Machine-learning estimates, not calculations

| Compound | Space group | Case | Theory | Remark | Result |
|---|---|---|---|---|---|
| monoclinic HfO2 | P21/c | Fe on Hf's site next to a vacancy of O | ML-HSE | shallow levels aren't counted | acceptor level (0/−) above E_v 4.35 eV |
| HfZrO4 | Pc | substitutional arsenic on the hafnium site next to substitutional magnesium on the zirconium site, ordered arrangement of the alloy atoms | ML-estimated HSE | - | complex binding energy for As_{Hf} (q = +1) + Mg_{Zr} (q = -2) → (As_{Hf}–Mg_{Zr}) (q = -1) (positive = bound) 0.64 eV |
| rutile GeO2 | P42/mnm | interstitial manganese (Mn_{i}) diffusion, charge state 0 | surrogate HSE | - | migration barrier 0.41 eV |
| wurtzite BeO | P63mc | interstitial titanium (Ti_{i}) diffusion, charge state +4 | ML-r²SCAN | - | migration barrier 2.42 eV |
| InGaZnO4 | P2/m | substitutional sodium on the indium site next to substitutional titanium on the gallium site, ordered arrangement of the alloy atoms | ML-HSE | shallow levels aren't counted | donor level (+/0) above E_v 0.29 eV |
| zinc-blende ZnSe | F-43m | C on Zn's site next to Re on Zn's site | surrogate HSE | shallow levels aren't counted | acceptor level (0/−) above E_v 1.93 eV |
| alpha-Al2O3 | R-3c | substitutional hafnium on the aluminum site next to chromium at an interstitial site | ML-predicted HSE | shallow levels aren't counted | acceptor level (0/−) above E_v 7.07 eV |
| c-BN | - | substitutional fluorine on the nitrogen site next to substitutional phosphorus on the nitrogen site | ML-HSE | - | complex binding energy for Fermi level in the middle of the gap (positive = bound) 0.27 eV |
| 4H-SiC | P63mc | substitutional calcium on the carbon site next to potassium at an interstitial site | surrogate HSE | - | complex binding energy for Ca_{C} (q = +2) + K_{i} (q = +1) → (Ca_{C}–K_{i}) (q = +3) (positive = bound) -0.2 eV |
| ZnO | - | chromium at an interstitial site next to lithium at an interstitial site | surrogate HSE | - | complex binding energy for Fermi level at the conduction band minimum (positive = bound) 0.27 eV |
| GaN | - | interstitial tin (Sn_{i}) diffusion, charge state 0 | ML-predicted r²SCAN | - | migration barrier 1.23 eV |
| c-In2O3 | - | substitutional beryllium on the indium site next to carbon at an interstitial site | ML-HSE | - | complex binding energy for Be_{In} (q = -1) + C_{i} (q = +2) → (Be_{In}–C_{i}) (q = +1) (positive = bound) 2.66 eV |
| CaF2 | Fm-3m | Ni on Ca's site next to a vacancy of Ca | estimated HSE | - | complex binding energy for Ni_{Ca} (q = -2) + V_{Ca} (q = -2) → (Ni_{Ca}–V_{Ca}) (q = -4) (positive = bound) -0.98 eV |
| Si | - | substitutional antimony next to chromium at an interstitial site | ML-estimated HSE | - | complex binding energy for Sb_{Si} (q = +1) + Cr_{i} (q = 0) → (Sb_{Si}–Cr_{i}) (q = +1) (positive = bound) 0.08 eV |
| wurtzite AlN | P63mc | B on Al's site next to In on Al's site | estimated HSE | - | complex binding energy for B_{Al} (q = 0) + In_{Al} (q = 0) → (B_{Al}–In_{Al}) (q = 0) (positive = bound) 0.18 eV |
| cubic Y2O3 | Ia-3 | copper at an interstitial site next to fluorine at an interstitial site | ML-predicted HSE | - | complex binding energy for Cu_{i} (q = +1) + F_{i} (q = -1) → (Cu_{i}–F_{i}) (q = 0) (positive = bound) 0.56 eV |